Crystal, Symmetry, Method, Remark, ω_max(Γ) [cm-1]
Na2 S4 Si1 Zn1, "I-4, tetragonal", ML-r2SCANh, without LO-TO splitting, 517